Machine-learning estimates for known or invented materials (not simulated directly).

We ran ML-GGA-PBEsol on the (211) surface plane of tetragonal Ag4 La3 Sc1 (#123) and found that its surface energy per unit area is 1.00 J/m².